{"compound": "trigonal CNOs4Tc4", "space_group": "#156", "system": "neutral nitrogen vacancy (V(N)), nitrogen-rich environment", "method": "ML-r2SCAN", "formation energy [eV]": 1.72}
{"compound": "amorphous Sb21In3Se76", "method": "ML-r²SCAN with HSE06's shift", "remark": "a learned potential made the glass; this method failed a lab check", "estimated Tauc gap [eV]": 1.22}
{"compound": "aluminum(100)/hexagonal niobium nitride (10-10) interface, fit 2", "method": "ML-r²SCAN+rVV10", "remark": "this method failed a lab check", "work of separation W_sep [J/m²]": 2.17}
{"compound": "TiInBi4F6", "space_group": "Cc", "method": "ML-r²SCAN+U", "conduction-band effective mass [mₑ]": 0.47}
{"compound": "triclinic Ca3N4O3W2", "space_group": "#2", "method": "ML-r²SCAN0", "static dielectric constant": 17.9}
{"compound": "trigonal CuFeGe", "space_group": "#164", "system": "neutral germanium vacancy (V(Ge)), germanium-rich environment", "method": "ML-r2SCAN", "formation energy [eV]": 0.89}
{"compound": "monoclinic CaSnSr2Te4", "space_group": "#10", "system": "(1 0 0) surface plane, from the bulk band edges", "method": "ML-HSE06", "ionization energy [eV]": 4.55}
{"compound": "Ba2Au3In2", "space_group": "C2/m", "system": "(10-1) surface", "method": "ML-r2SCAN", "work function [eV]": 2.88}
{"compound": "calcium sulfate (010) with a hexagonal cadmium sulfide (0001)A overlayer", "method": "ML-r²SCAN+rVV10 with HSE06 band edges", "VBO (film relative to the substrate) [eV]": 2.35}
{"compound": "tetragonal BaH6Mg2", "space_group": "#123", "method": "ML-HSE06", "electronic contribution to the dielectric constant": 3.89}
{"compound": "tetragonal Ag27Ba4In4Zn9", "space_group": "#123", "method": "ML-r2SCAN", "estimated band-gap energy [eV]": 0.00}
{"compound": "amorphous (Al2O3)0.471(ZrO2)0.338(SiO2)0.191", "method": "ML-r²SCAN+rVV10", "remark": "a learned potential made the glass", "Young's modulus [GPa]": 136}
{"compound": "orthorhombic NiO6SiW", "space_group": "#33", "method": "ML-r²SCAN+U", "compression modulus [GPa]": 198}
{"compound": "triclinic Se15SiTe4W9", "space_group": "#2", "method": "ML-r2SCAN", "r2SCAN electronic dielectric constant": 12.4}
{"compound": "InAs/In0.25Ga0.75Sb on GaSb(110)", "method": "ML-HSE06 with spin–orbit coupling", "remark": "this method failed a lab check", "VBO (first layer relative to the second layer) [eV]": -0.71}
{"compound": "rhombohedral ordered K0.25Li0.75BO2", "space_group": "#148", "method": "ML-r2SCAN", "compression modulus [GPa]": 64}